A fitted model's guesses for materials that may not exist (not calculations).

With ML-r2SCAN, we obtain for Sr3Si2 [P43212] an E_f of -0.44 eV per atom.

With ML-r2SCAN+rVV10, we obtain for NiCu2GeP4 [I-4] an E_f of -0.14 eV per atom.

Calculations on AlB3P4Se16 [P4mm] with ML-r2SCAN+rVV10 yield an E_f of -0.19 eV per atom.

With ML-r2SCAN, we obtain for AlAu₂La₂ [P4̄, no. 81] an E_f of -0.78 eV per atom.